Surrogate-model predictions

wurtzite GaN (space group P63mc), Sr on Ga's site next to Zr on Ga's site | estimated HSE06 hybrid DFT (remark: shallow levels aren't counted) | trap level E_t − E_v (+/0) 0.32 eV
sinoite (Si2N2O), nitrogen-site selenium adjacent to silicon-site molybdenum | ML-predicted HSE06 hybrid DFT | pair binding energy (positive if bound) for Mo(Si)⁰ + Se(N)⁺ → (Mo(Si)-Se(N))⁺ 0.54 eV
beta-Si3N4 (space group P63/m), Nb on Si's site next to interstitial Cr | surrogate HSE06 hybrid DFT | pair binding energy (positive if bound) for Nb(Si)⁺ + Cr(i)⁺ → (Nb(Si)-Cr(i))²⁺ -0.01 eV
monoclinic ZrO2 (space group P21/c), Ag on Zr's site next to As on O's site | ML-predicted HSE06 hybrid DFT (remark: shallow levels aren't counted) | trap level E_t − E_v (0/2-) 3 eV
CuAu-I ordered InGaAs2 (space group P-4m2), interstitial carbon adjacent to gallium-site calcium, ordered alloy phase | ML-estimated HSE06 hybrid DFT | pair binding energy (positive if bound) for neutral defects 0.94 eV
theta-Al2O3, interstitial hydrogen adjacent to aluminum-site yttrium | estimated HSE06 hybrid DFT | pair binding energy (positive if bound) for neutral defects 0.15 eV
bixbyite Sc2O3, interstitial lithium adjacent to scandium-site barium | surrogate HSE06 hybrid DFT | pair binding energy (positive if bound) for Ba(Sc)⁺ + Li(i)⁺ → (Ba(Sc)-Li(i))²⁺ 0.04 eV
In2O3 (space group Ia-3), vacancy-mediated carbon diffusion on the oxygen sublattice, bixbyite, charge state 0 | surrogate HSE06 hybrid DFT | migration barrier 1.94 eV
zinc-blende InP (space group F-43m), Ga on P's site next to Y on In's site | surrogate HSE06 hybrid DFT (remark: shallow levels aren't counted) | trap level E_t − E_v (-/2-) 1.25 eV
m-HfO2, interstitial hydrogen adjacent to hafnium-site sodium | ML-predicted HSE06 hybrid DFT (remark: shallow levels aren't counted) | trap depth E_c − E_t (0/2-) 4.29 eV
3C-SiC (space group F-43m), silicon-site selenium adjacent to antisite carbon on the silicon sublattice | ML-predicted HSE06 hybrid DFT | pair binding energy (positive if bound) for neutral defects 0.45 eV
HfSiO4 (space group I4_1/amd), silicon–oxygen divacancy | surrogate HSE06 hybrid DFT | pair binding energy (positive if bound) for V(O)⁺ + V(Si)⁴⁻ → (V(O)-V(Si))³⁻ 3.35 eV